ML-r²SCAN+rVV10 with HSE06 band edges gives ZnSe(110) covered by BaB₂Se₆(001) a valence-band offset (BaB₂Se₆ minus ZnSe) of 0.1 eV.
ML-r²SCAN+rVV10 with HSE06 band edges predicts that Sb₂Se₃(100) covered by NiO(100) has a valence-band offset (NiO minus Sb₂Se₃) of -0.3 eV.
ML-r²SCAN+rVV10 with HSE06 band edges predicts that Ga₂S₃(100) (C2/m) covered by ZnTe(110) has a valence-band offset (ZnTe minus Ga₂S₃) of 1.3 eV.
ML-r²SCAN+rVV10 with HSE06 band edges gives CrCl₃(0001) covered by ZrS₂(0001) a valence-band offset (ZrS₂ minus CrCl₃) of 1.5 eV.
ML-r²SCAN+rVV10 with HSE06 band edges predicts that CsF(110) covered by RbTmS₂(10-14) (remark: 4f levels left out) has a valence-band offset (RbTmS₂ minus CsF) of 3.8 eV.
ML-r²SCAN+rVV10 with HSE06 band edges gives AlInAs₂(001) [zincblende (100)] covered by BaSe(100) a valence-band offset (BaSe minus AlInAs₂) of -1.2 eV.
ML-r²SCAN+rVV10 with HSE06 band edges gives ZnSe(110) covered by ZnSiAs₂(110) a valence-band offset (ZnSiAs₂ minus ZnSe) of 0.9 eV.
ML-r²SCAN+rVV10 with HSE06 band edges predicts that HfS₂(0001) covered by BaS₃(100) has a valence-band offset (BaS₃ minus HfS₂) of 0.7 eV.
ML-r²SCAN+rVV10 with HSE06 band edges predicts that InGaSb₂(100) [zincblende (110)] covered by Hf₂N₂S(0001) has a valence-band offset (Hf₂N₂S minus InGaSb₂) of -1.4 eV.
ML-r²SCAN+rVV10 with HSE06 band edges gives Ge(111) covered by triclinic HfZrO₄(001) [baddeleyite (001)], lattice match 2 a valence-band offset (HfZrO₄ minus Ge) of -4.1 eV.
ML-r²SCAN+rVV10 with HSE06 band edges gives Fm-3m PbSe(100) on Cc Ga2Se3(010) a valence-band offset (PbSe minus Ga₂Se₃) of 0.6 eV.
ML-r²SCAN+rVV10 with HSE06 band edges predicts that AgGaS₂(101) covered by ZnGeP₂(110) has a valence-band offset (ZnGeP₂ minus AgGaS₂) of 0.7 eV.
ML-r²SCAN+rVV10 with HSE06 band edges predicts that rhombohedral MoS₂(0001) covered by ZrSe₃(001) has a valence-band offset (ZrSe₃ minus MoS₂) of -0.2 eV.
ML-r²SCAN+rVV10 with HSE06 band edges gives rhombohedral Ga₂O₃(10-11) covered by triclinic HfZrO₄(110) [baddeleyite (110)] a valence-band offset (HfZrO₄ minus Ga₂O₃) of 0.6 eV.
ML-r²SCAN+rVV10 with HSE06 band edges gives BaMg₂Sb₂(0001) covered by ZnGeN₂(100) a valence-band offset (ZnGeN₂ minus BaMg₂Sb₂) of -1.3 eV.
ML-r²SCAN+rVV10 with HSE06 band edges gives Sc₄C₃(100) covered by SrF₂(110) a valence-band offset (SrF₂ minus Sc₄C₃) of -7.0 eV.
ML-r²SCAN+rVV10 with HSE06 band edges gives Li₂CN₂(101) covered by Ca₂SiO₄(100) a valence-band offset (Ca₂SiO₄ minus Li₂CN₂) of -1.2 eV.
ML-r²SCAN+rVV10 with HSE06 band edges predicts that TaON(100) covered by RuSb₂(110), lattice match 2 has a valence-band offset (RuSb₂ minus TaON) of 2.2 eV.
ML-r²SCAN+rVV10 with HSE06 band edges predicts that BaSnO₃(100) covered by PbSe(100) has a valence-band offset (PbSe minus BaSnO₃) of 2.6 eV.
ML-r²SCAN+rVV10 with HSE06 band edges predicts that SnO₂(110) covered by SiC(110) (F-43m), lattice match 2 has a valence-band offset (SiC minus SnO₂) of 1.8 eV.
ML-r²SCAN+rVV10 with HSE06 band edges gives AgYTe₂(100) covered by NiO(100) a valence-band offset (NiO minus AgYTe₂) of -0.1 eV.
ML-r²SCAN+rVV10 with HSE06 band edges predicts that Y₂O₃(110) covered by KLaO₂(10-11) has a valence-band offset (KLaO₂ minus Y₂O₃) of 0.2 eV.
ML-r²SCAN+rVV10 with HSE06 band edges predicts that InGaO₃(0001) covered by WS₂(0001) has a valence-band offset (WS₂ minus InGaO₃) of 2.6 eV.
ML-r²SCAN+rVV10 with HSE06 band edges gives Bi₂O₂Te(101) covered by SrCN₂(01-12) a valence-band offset (SrCN₂ minus Bi₂O₂Te) of -1.4 eV.
ML-r²SCAN+rVV10 with HSE06 band edges gives cubic HfO₂(110) covered by LaGaO₃(001), lattice match 2 a valence-band offset (LaGaO₃ minus HfO₂) of -0.6 eV.
ML-r²SCAN+rVV10 with HSE06 band edges predicts that AlInN₂(100) [wurtzite (11-20)] covered by CaO(100) has a valence-band offset (CaO minus AlInN₂) of -1.6 eV.
ML-r²SCAN+rVV10 with HSE06 band edges predicts that MgAl₂Se₄(0001) covered by YScO₃(001) has a valence-band offset (YScO₃ minus MgAl₂Se₄) of -0.8 eV.
ML-r²SCAN+rVV10 with HSE06 band edges gives MgAl₂C₂(0001) covered by Li₃NbO₄(110) a valence-band offset (Li₃NbO₄ minus MgAl₂C₂) of -4.1 eV.
ML-r²SCAN+rVV10 with HSE06 band edges gives Sr₄As₂O(001) covered by SnTe(111) a valence-band offset (SnTe minus Sr₄As₂O) of 0.9 eV.
ML-r²SCAN+rVV10 with HSE06 band edges gives CuGaSe₂(110) covered by ScAlN₂(100) [wurtzite (11-20)] a valence-band offset (ScAlN₂ minus CuGaSe₂) of -1.0 eV.
ML-r²SCAN+rVV10 with HSE06 band edges predicts that BaWO₄(001) covered by Cu₂ZnGeSe₄(001) has a valence-band offset (Cu₂ZnGeSe₄ minus BaWO₄) of 3.7 eV.
ML-r²SCAN+rVV10 with HSE06 band edges predicts that ScVO₄(100) covered by AlSb(110) has a valence-band offset (AlSb minus ScVO₄) of 3.6 eV.